Estimated by a model fitted to DFT

- monoclinic HfO2, interstitial Cu in the first coordination shell of W on the Hf sublattice: ML-predicted HSE06 binding energy of the 0 complex 0.87 eV
- 4H-SiC in P63mc, S on C's site next to interstitial Cu: surrogate HSE06 binding energy (positive if they attract) (S_C(+1) + Cu_i(0) → S_C–Cu_i(+1)) 1.46 eV
- theta-Al2O3, interstitial K next to interstitial Mn: ML-predicted HSE06 pair binding energy (K_i(+1) + Mn_i(-1) → K_i–Mn_i(0)) 1.1 eV
- α-quartz SiO2 in P3221, Ag_Si substitution paired with a C_O substitution: ML-HSE06 equilibrium binding energy at mid-gap 4.16 eV